Machine-learning estimates, not calculations

Formula	Method	Remark	Work of separation [J/m²]
Ti2AlN (0001) with a ZrNi3 (10-10) overlayer	ML-estimated r2SCAN+rVV10	-	5.2
Os(0001) on CaZrO3(001) (orthorhombic perovskite structure)	ML-estimated r2SCAN+rVV10	this method failed a lab check: a work of adhesion's change between two substrates	1.7
Pm-3m ScRh3(100) on Pm-3m ScPt3(100)	ML-estimated r2SCAN+rVV10	-	5.2
ZrB12 (111) with a Zr2InN (0001) overlayer	ML-estimated r2SCAN+rVV10	-	5.9